Values estimated by a neural network for known or invented materials (not first-principles results):

F-43m SiGe(110)/P4$_2$/mnm Ti$_2$N(210) junction
functional: ML-r2SCAN+rVV10
remark: this method failed a lab check
interfacial work of separation: 3.1 J/m²

Fm-3m NbN(100)/R-3m KDyS$_2$(10-14) junction
functional: ML-r2SCAN+rVV10
remark: this method failed a lab check
interfacial work of separation: 0.9 J/m²

P-3m1 MgCl$_2$(0001)/Fm-3m ZrC(100) junction
functional: ML-r2SCAN+rVV10
remark: this method failed a lab check
interfacial work of separation: 0.3 J/m²

Fm-3m NbN(100)/Pnnm OsSb$_2$(110) junction
functional: ML-r2SCAN+rVV10
remark: this method failed a lab check
interfacial work of separation: 1.3 J/m²

Pnma PrScO$_3$(100)/Fd-3m MgAl$_2$O$_4$(111) junction
functional: ML-r2SCAN+rVV10
remark: this method failed a lab check
interfacial work of separation: 2.7 J/m²

R-3m PtTe(0001)/R-3m KTbS$_2$(0001) junction
functional: ML-r2SCAN+rVV10
remark: this method failed a lab check
interfacial work of separation: 0.3 J/m²

Cmcm Zr$_3$AlN(001)/Pmn2$_1$ AgCu$_2$PS$_4$(110) junction, lattice match 4
functional: ML-r2SCAN+rVV10
remark: this method failed a lab check
interfacial work of separation: 2.5 J/m²

Pnnm NiSb2(110) on P-3m1 MgBr2(0001)
functional: ML-r2SCAN+rVV10
remark: this method failed a lab check
interfacial work of separation: 0.2 J/m²

Pm-3m RuAl(100)/I-4 ZnAl$_2$Se$_4$(001) junction, lattice match 2
functional: ML-r2SCAN+rVV10
remark: this method failed a lab check
interfacial work of separation: 2.6 J/m²

P6$_3$/mmc C(0001)/R-3c InF$_3$(01-12) junction
functional: ML-r2SCAN+rVV10
remark: this method failed a lab check
interfacial work of separation: 0.2 J/m²

Fm-3m ZrN(100)/P2$_1$ Te$_2$O$_5$(001) junction
functional: ML-r2SCAN+rVV10
remark: this method failed a lab check
interfacial work of separation: 2.7 J/m²

I4/mcm Ta2Ni(110) on I4/mmm Th2N2Te(102)
functional: ML-r2SCAN+rVV10
remark: this method failed a lab check
interfacial work of separation: 2.4 J/m²

Im-3m Li(110)/Cccm SrGa$_2$Te$_4$(110) junction, lattice match 2
functional: ML-r2SCAN+rVV10
remark: this method failed a lab check
interfacial work of separation: 1.4 J/m²

P2$_1$/c XeF$_4$(10-2)/Pnma LaScO$_3$(100) junction
functional: ML-r2SCAN+rVV10
remark: this method failed a lab check
interfacial work of separation: 1.9 J/m²

P42/mnm MoO2(101) on Fd-3m ZrMo2(100)
functional: ML-r2SCAN+rVV10
remark: this method failed a lab check
interfacial work of separation: 4.2 J/m²

Pm-3m LaSn$_3$(111)/F-43m CdSe(110) junction
functional: ML-r2SCAN+rVV10
remark: this method failed a lab check
interfacial work of separation: 0.7 J/m²

Fm-3m TiN(100)/R-3m Ca$_2$PI(10-14) junction, lattice match 4
functional: ML-r2SCAN+rVV10
remark: this method failed a lab check
interfacial work of separation: 0.7 J/m²

P-3m1 Ta$_2$C(01-11)/Pmc2$_1$ ScAlN$_2$(010) [wurtzite (10-10)] junction
functional: ML-r2SCAN+rVV10
remark: this method failed a lab check
interfacial work of separation: 2.5 J/m²

P6/mmm LaCu$_2$(10-10)/Pm-3m Pd$_3$Sn(111) junction
functional: ML-r2SCAN+rVV10
remark: this method failed a lab check
interfacial work of separation: 2.9 J/m²

Cmcm NbB(010)/C2/m CoGe(001) junction, lattice match 3
functional: ML-r2SCAN+rVV10
remark: this method failed a lab check
interfacial work of separation: 4.8 J/m²

I-42d CuInS$_2$(110)/Pm-3m SrTiO$_3$(100) junction, lattice match 3
functional: ML-r2SCAN+rVV10
remark: this method failed a lab check
interfacial work of separation: 0.8 J/m²

P3m1 CuScS$_2$(11-20)/R-3 MnTiO$_3$(10-14) junction
functional: ML-r2SCAN+rVV10
remark: this method failed a lab check
interfacial work of separation: 1.0 J/m²

Fd-3m Si(110)/P2$_1$/c As$_2$Se$_3$(010) junction
functional: ML-r2SCAN+rVV10
remark: this method failed a lab check
interfacial work of separation: 1.2 J/m²

R-3m Bi$_2$Se$_3$(0001)/I-42d CaGeN$_2$(110) junction
functional: ML-r2SCAN+rVV10
remark: this method failed a lab check
interfacial work of separation: 0.4 J/m²

I-42d AgInSe$_2$(110)/Fm-3m NaBr(100) junction, lattice match 2
functional: ML-r2SCAN+rVV10
remark: this method failed a lab check
interfacial work of separation: 0.2 J/m²

P-3m1 Hf$_2$N$_2$S(01-11)/Fd-3m Si(111) junction
functional: ML-r2SCAN+rVV10
remark: this method failed a lab check
interfacial work of separation: 1.8 J/m²

Fm-3m Al(110) on P63/mmc Na3P(10-10), fit 3
functional: ML-r2SCAN+rVV10
remark: this method failed a lab check
interfacial work of separation: 0.8 J/m²

I-4 Ni$_3$P(101)/C2/c Nb$_2$O$_5$(001) junction
functional: ML-r2SCAN+rVV10
remark: this method failed a lab check
interfacial work of separation: 1.2 J/m²

Cmcm BaPd(010)/C2/c Y$_2$SiO$_5$(10-1) junction
functional: ML-r2SCAN+rVV10
remark: this method failed a lab check
interfacial work of separation: 0.8 J/m²

Im-3m Li(111)/Im-3m W(110) junction, lattice match 3
functional: ML-r2SCAN+rVV10
remark: this method failed a lab check
interfacial work of separation: 2.4 J/m²

Pnnm RuP$_2$(101)/Pnma YF$_3$(010) junction
functional: ML-r2SCAN+rVV10
remark: this method failed a lab check
interfacial work of separation: 0.5 J/m²

P-3m1 ZrS$_2$(0001)/Im-3m K(110) junction
functional: ML-r2SCAN+rVV10
remark: this method failed a lab check
interfacial work of separation: 1.1 J/m²